Estimates from a network trained on simulations for real and hypothetical materials (not simulated directly)

crystal	functional	remark	n-type Schottky barrier [eV]
monolayer ZrSe3 on Ta2Se	ML-r2SCAN+rVV10 with HSE06 band edges	this method failed a lab check	0.44
Sc(10-10)–1L WS2 interface	ML-r2SCAN+rVV10 with HSE06 band edges	this method failed a lab check	0.75
VSe2–1L h-BN interface	ML-r2SCAN+rVV10 with HSE06 band edges	this method failed a lab check	3.90
TiSe2–1L BiOCl interface	ML-r2SCAN+rVV10 with HSE06 band edges	this method failed a lab check	0.79
NbC(100)–1L PdSe2 interface	ML-r2SCAN+rVV10 with HSE06 band edges	this method failed a lab check	0.72
graphite–1L InSe interface	ML-r2SCAN+rVV10 with HSE06 band edges	this method failed a lab check	0.45
Co(0001)–1L ZrS3 interface	ML-r2SCAN+rVV10 with HSE06 band edges	this method failed a lab check	0.16
monolayer PdSe2 on Sb(0001)	ML-r2SCAN+rVV10 with HSE06 band edges	this method failed a lab check	0.77
monolayer PtSe2 on Ti(10-10)	ML-r2SCAN+rVV10 with HSE06 band edges	this method failed a lab check	1.77
AuIn2(111)–1L MoSe2 interface	ML-r2SCAN+rVV10 with HSE06 band edges	this method failed a lab check	0.61
In(101)–1L InSe interface	ML-r2SCAN+rVV10 with HSE06 band edges	this method failed a lab check	0.11
monolayer MoTe2 on Sb(0001)	ML-r2SCAN+rVV10 with HSE06 band edges	this method failed a lab check	0.35